Estimates for ideal, clean interfaces

We ran ML-predicted r²SCAN+rVV10 on rhombohedral Zr3O(11-23)/cubic AgCl(110) (remark: this method failed a lab check: work of separation) and found that its W_sep is 2.3 J/m².
We ran ML-predicted r²SCAN+rVV10 on hexagonal Ta4AlC3(0001)/body-centered cubic W(100) and found that its W_sep is 5.33 J/m².
We ran ML-predicted r²SCAN+rVV10 on cubic Nb3Ge(100)/monoclinic Ni3Sn4(100) and found that its W_sep is 3.76 J/m².
When cubic Fe(110)/trigonal Si3N4(10-10) is calculated with ML-predicted r²SCAN+rVV10 (remark: this method failed a lab check: work of separation), the W_sep is 2.8 J/m².
We ran ML-predicted r²SCAN+rVV10 on Pnma PdGe(111) on Fm-3m CoSi2(111) and found that its W_sep is 2.35 J/m².
We ran ML-predicted r²SCAN+rVV10 on B32 LiGa(100)/A15 Nb3Te(110) and found that its W_sep is 3.32 J/m².
When PbFCl-type NdSF(001)/cubic ZrOS(100) is calculated with ML-predicted r²SCAN+rVV10, the W_sep is 1.49 J/m².
When hexagonal V2AlC(0001)/body-centered cubic Na(110) is calculated with ML-predicted r²SCAN+rVV10, the W_sep is 1.56 J/m².
We ran ML-predicted r²SCAN+rVV10 on hexagonal close-packed Os(0001)/ilmenite-type CaSnO3(0001) (remark: this method failed a lab check: work of separation) and found that its W_sep is 0.62 J/m².
We ran ML-predicted r²SCAN+rVV10 on cubic ScAl3(110)/cubic NaBr(110) (remark: this method failed a lab check: work of separation) and found that its W_sep is 0.89 J/m².
We ran ML-predicted r²SCAN+rVV10 on body-centered cubic Mo(110)/rhombohedral HgIn(10-14) and found that its W_sep is 2.56 J/m².
When cubic GaAs(100)/rhombohedral La4Ti3O12(10-14) is calculated with ML-predicted r²SCAN+rVV10, the W_sep is 1.21 J/m².
When Ti(0001) on SiC(10−10) (4H structure) is calculated with ML-predicted r²SCAN+rVV10 (remark: this method failed its lab check), the W_sep is 4.33 J/m².
We ran ML-predicted r²SCAN+rVV10 on hexagonal WN(0001)/β-Ta2N(11-2-1) and found that its W_sep is 5.61 J/m².
We ran ML-predicted r²SCAN+rVV10 on monoclinic CuAl(10-1)/hexagonal YCu5(10-10) and found that its W_sep is 3.22 J/m².
We ran ML-predicted r²SCAN+rVV10 on hexagonal C(0001)/B1 TbTe(100) and found that its W_sep is 0.17 J/m².
When tetragonal AgYTe2(001)/monoclinic LuNbO4(010) is calculated with ML-predicted r²SCAN+rVV10, the W_sep is 0.58 J/m².
We ran ML-predicted r²SCAN+rVV10 on R-3m CuAlO2(01-12) on Cmcm Sr2Ta2O7(010) and found that its W_sep is 0.85 J/m².
When hexagonal Nb5N6(10-10)/cubic ZrB12(100) is calculated with ML-predicted r²SCAN+rVV10, the W_sep is 4.01 J/m².
We ran ML-predicted r²SCAN+rVV10 on the WC-terminated W2C(110)/Hf(0001) interface (remark: this method has passed no lab check, and failed one on pairs that react) and found that its W_sep is 5.26 J/m².
We ran ML-predicted r²SCAN+rVV10 on B3 AlSb(110)/monoclinic Al2O3(100) and found that its W_sep is 0.22 J/m².
When orthorhombic NiSi(111)/cubic AlAs(110) is calculated with ML-predicted r²SCAN+rVV10 (remark: this method failed a lab check: work of separation), the W_sep is 1.77 J/m².
We ran ML-predicted r²SCAN+rVV10 on cubic FeRh(110)/orthorhombic SrSn(001) and found that its W_sep is 1.93 J/m².
When face-centered cubic Au(100)/orthorhombic CoB(110) is calculated with ML-predicted r²SCAN+rVV10, the W_sep is 2.94 J/m².
When Mn5Si3-type Ti5Si3(0001)/rhombohedral Bi2GeTe4(0001) is calculated with ML-predicted r²SCAN+rVV10 (remark: this method failed a lab check: work of separation), the W_sep is 2 J/m².
We ran ML-predicted r²SCAN+rVV10 on D8m W5Si3(101)/monoclinic Nb6C5(11-1) and found that its W_sep is 4.96 J/m².
When P6/mmm YCu5(10-10) on Pnma Ca2Ge(001) is calculated with ML-predicted r²SCAN+rVV10 (remark: this method failed a lab check: work of separation), the W_sep is 1.66 J/m².
When hexagonal ScB2(10-11)/monoclinic Ga4GeO8(20-1) is calculated with ML-predicted r²SCAN+rVV10 (remark: this method failed a lab check: work of separation), the W_sep is 1.06 J/m².
When Fm-3m HfB12(110) on Fd-3m PrMg2(110) is calculated with ML-predicted r²SCAN+rVV10, the W_sep is 3.6 J/m².
We ran ML-predicted r²SCAN+rVV10 on P63/mmc Cr2AlC(0001) on P3121 Se(10-10) (remark: this method failed a lab check: work of separation) and found that its W_sep is 4.16 J/m².
When Pnma SrRuO3(100) on P63/mmc Nb2GaC(0001) is calculated with ML-predicted r²SCAN+rVV10, the W_sep is 3.71 J/m².
When Fm-3m Cu(111) on Pm-3m NdCd(110) is calculated with ML-predicted r²SCAN+rVV10, the W_sep is 2.5 J/m².